Rough figures, taken from calculations and perturbed at random

We ran approximate HSE06 on a complex of the Si_Hf substitutional defect and La substituting for Hf at nearest-neighbour separation in monoclinic HfO2 (space group P21/c) (remark: some electrons of La_Hf–Si_Hf(-3) may be the host's own) and found that its ε(-1/-3) referenced to the valence band edge is 5.23 eV.